{"formula": "In2GaTe", "sg": "R-3m", "xc": "ML-r²SCAN", "bulk resistivity at room temperature [μΩ cm]": 25.4}
{"formula": "monoclinic indium gallium fluoride (In2GaF6)", "sg": "C2/m", "xc": "ML-r²SCAN", "bulk elastic modulus [GPa]": 38.7}
{"formula": "Fm-3m TaC(100) on P-3m1 PtTe2(0001)", "xc": "ML-r²SCAN+rVV10", "remark": "this method failed a lab check", "work of separation W_sep [J m-2]": 0.89}
{"formula": "amorphous 76ZrO2·24SrO", "xc": "ML-r²SCAN+rVV10", "remark": "a learned potential made the glass", "formation energy per atom [eV atom⁻¹]": -3.60}
{"formula": "rhombohedral Nb2In3Si2Mo2Pt3", "sg": "R-3m", "xc": "ML-r²SCAN", "E_f [eV atom⁻¹]": -0.43}
{"formula": "orthorhombic mercury cadmium telluride (HgCd2Te3)", "sg": "Cmc21", "case": "Re(Te)", "xc": "ML-HSE06", "remark": "further charges may be stable", "(+/0) defect level above the top of the valence band [eV]": 0.32}
{"formula": "amorphous 72.6TiO2·19Nb2O5·8.3ZrO2", "xc": "ML-r²SCAN+rVV10", "remark": "a learned potential made the glass", "modulus of elasticity [GPa]": 105}
{"formula": "hexagonal Fe5Ga4 intermetallic", "sg": "P63/mcm", "case": "interchange of one Ga atom and one Fe atom, charge: 0", "xc": "ML-r²SCAN", "energy required to interchange two atoms on nearby lattice sites [eV]": 0.73}
{"formula": "Al0.75Ga0.25As/AlAs on In0.375Ga0.625Sb(001)", "xc": "ML-HSE06+SOC", "remark": "this method failed a lab check", "valence-band offset (Al0.75Ga0.25As minus AlAs) [eV]": 0.13}
{"formula": "triclinic Mn4GaAl5 intermetallic", "sg": "P1", "case": "(1-10) face", "xc": "ML-r²SCAN", "specific surface energy [J m-2]": 1.44}
{"formula": "Ta2Co–Ga2AsSb(001) interface", "xc": "ML-r²SCAN", "interface energy [J m-2]": 0.76}
{"formula": "Tb6Cu6Ni6HgGe2", "sg": "Pmma", "xc": "ML-r²SCAN", "remark": "4f levels left out", "estimated energy band gap [eV]": 0.00}
{"formula": "monoclinic AgMgGe2Te4", "sg": "P2/m", "case": "(001) face", "xc": "ML-r²SCAN+rVV10", "vacuum work function [eV]": 4.87}
{"formula": "monoclinic Cd2Si2As3P", "sg": "C2", "xc": "ML-HSE06", "high-frequency dielectric constant": 10.1}
{"formula": "Ca3Al4O9", "sg": "P-1", "case": "(100) surface", "xc": "ML-r²SCAN", "specific surface energy [J m-2]": 1.06}
{"formula": "monoclinic hafnium telluride (Hf3Te4)", "sg": "C2/m", "case": "(20-1) face", "xc": "ML-RPBE", "RPBE-calculated oxygen adsorption energy ΔE_O* [eV]": -1.08}
{"formula": "trigonal magnesium gallium nitride (Mg3GaN3)", "sg": "P-31m", "case": "calculated at 300 K", "xc": "ML-r²SCAN", "lattice thermal conductivity κ_pure of isotopically pure material [W/(m·K)]": 8.5}
{"formula": "Sr10Zn6Au5", "sg": "C2/m", "case": "(301) surface", "xc": "ML-r²SCAN", "vacuum work function [eV]": 2.69}
{"formula": "hexagonal calcium copper zinc phosphide (Ca2CuZn2P3)", "sg": "P63/mmc", "case": "W(Zn)", "xc": "ML-r²SCAN with HSE06 band edges", "remark": "further charges may be stable", "(0/-) defect level above the top of the valence band [eV]": 0.50}
{"formula": "scandium trialuminide–zinc telluride (001) interface", "xc": "ML-r²SCAN", "interface energy [J m-2]": 0.49}
{"formula": "hexagonal La3CuGeS7", "sg": "P63", "case": "Zr(La)", "xc": "ML-r²SCAN with HSE06 band edges", "remark": "further charges may be stable", "(+/0) defect level above the top of the valence band [eV]": 2.00}
{"formula": "NiMnTeS", "sg": "R3m", "xc": "ML-r²SCAN+rVV10", "plasma frequency ωp [eV]": 2.76}
{"formula": "amorphous 26.9Na2O·50.7ZnO·22.4La2O3", "xc": "ML-r²SCAN", "remark": "a learned potential made the glass", "static relative permittivity": 15.4}
{"formula": "triclinic Si3O5", "sg": "P1", "xc": "ML-r²SCAN+U", "bulk elastic modulus [GPa]": 35.4}